Estimated by a model fitted to DFT

Q: What does estimated r²SCAN+rVV10 give for the cubic Pd3Sn(111)/trigonal GaAsO4(0001) interface (remark: this method failed a lab check: work of separation)?
A: The W_sep is 1.34 J m-2.

Q: What does estimated r²SCAN+rVV10 give for the WSi2(001)/Be(0001) interface (remark: this method has passed no lab check, and failed one on pairs that react)?
A: The W_sep is 2.46 J m-2.

Q: What does estimated r²SCAN+rVV10 give for R-3m NaRhO2(10-14) on R-3m RbLaS2(0001)?
A: The W_sep is 0.23 J m-2.

Q: What does estimated r²SCAN+rVV10 give for the orthorhombic ZrGe2(021)/cubic MgPd(100) interface?
A: The W_sep is 2.84 J m-2.

Q: What does estimated r²SCAN+rVV10 give for Pm-3n V3Ge(100) on Pm-3m TmIn3(110)?
A: The W_sep is 2.63 J m-2.

Q: What does estimated r²SCAN+rVV10 give for F-43m ZrCoBi(110) on Aea2 Si2CN4(100)?
A: The W_sep is 1.44 J m-2.

Q: What does estimated r²SCAN+rVV10 give for Fm-3m La(111) on I4/mmm WSi2(101)?
A: The W_sep is 3.22 J m-2.

Q: What does estimated r²SCAN+rVV10 give for the rhombohedral Ni3C(10-14)/cubic CdTe(110) interface (remark: this method failed a lab check: work of separation)?
A: The W_sep is 2.23 J m-2.

Task: estimate the estimated r²SCAN+rVV10 result for Pnma NiSi(011) on Pmn21 Cu2CdSiS4(010) (remark: this method failed a lab check: work of separation).
Answer: W_sep 1.07 J m-2

Task: estimate the estimated r²SCAN+rVV10 result for the tetragonal Sn(101)/rhombohedral PtCoO2(0001) interface.
Answer: W_sep 4.19 J m-2

Task: estimate the estimated r²SCAN+rVV10 result for the W(100) (Im-3m)/orthorhombic Cu2SnTe3(101) interface.
Answer: W_sep 2.96 J m-2

Q: What does estimated r²SCAN+rVV10 give for Pnma ZrGe(110) on Pnnm PtO2(100) (remark: this method failed a lab check: work of separation)?
A: The W_sep is 4.79 J m-2.

Q: What does estimated r²SCAN+rVV10 give for the tetragonal ZrSiO4(110)/rhombohedral SrZrN2(10-14) interface?
A: The W_sep is 0.98 J m-2.

Task: estimate the estimated r²SCAN+rVV10 result for P-3m1 Ta2C(0001) on Pm-3m Fe4N(111).
Answer: W_sep 5.33 J m-2

Task: estimate the estimated r²SCAN+rVV10 result for the cubic ZrB12(100)/cubic Ta(100) interface.
Answer: W_sep 5.49 J m-2

Task: estimate the estimated r²SCAN+rVV10 result for the rhombohedral In6WO12(0001)/hexagonal MoTe2(0001) interface.
Answer: W_sep 0.44 J m-2

Q: What does estimated r²SCAN+rVV10 give for I4/mcm Mo2B(101) on I4/mcm Ta2B(211)?
A: The W_sep is 5.85 J m-2.

Q: What does estimated r²SCAN+rVV10 give for the orthorhombic NiSb2(010)/cubic NiSi2(110) interface?
A: The W_sep is 1.48 J m-2.

Q: What does estimated r²SCAN+rVV10 give for the cubic TiC(100)/rhombohedral KErTe2(10-14) interface (remark: this method failed a lab check: work of separation)?
A: The W_sep is 0.66 J m-2.

Task: estimate the estimated r²SCAN+rVV10 result for the TaC(001)/Sb(0001) interface (remark: this method has passed no lab check, and failed one on pairs that react).
Answer: W_sep 0.75 J m-2

Q: What does estimated r²SCAN+rVV10 give for the rhombohedral PdCoO2(0001)/tetragonal SrS2(112) interface (remark: this method failed a lab check: work of separation)?
A: The W_sep is 2.34 J m-2.

Task: estimate the estimated r²SCAN+rVV10 result for the cubic ZrRh3(100)/rhombohedral Ti5Al2C3(0001) interface.
Answer: W_sep 5.76 J m-2

Q: What does estimated r²SCAN+rVV10 give for the trigonal PtTe2(0001)/monoclinic ZrTe3(001) interface?
A: The W_sep is 0.33 J m-2.

Task: estimate the estimated r²SCAN+rVV10 result for the tetragonal MnAl(001)/tetragonal IrO2(110) interface.
Answer: W_sep 4.25 J m-2